Calculated results with some random noise added

approximate DFT-r2SCAN run on polar orthorhombic hafnia, migration of the Sn interstitial, 4+ charge state (remark: r2SCAN's barrier changed by +0.41 eV from the smaller supercell to the larger, so it may not be converged in the cell's size) finished: migration barrier along [0 0 1] = 2.19 eV